Approximate values from a learned model for possibly hypothetical materials:

When Al3 As1 Pt1 Si1 in C2/m, No. 12 is calculated with ML-DFT (r2SCAN), the energy of formation is -0.45 eV/atom.

When LaYO₃ (lanthanum yttrium oxide) in Pnma, No. 62 is calculated with ML-r2SCAN+rVV10, the shear modulus is 68 GPa.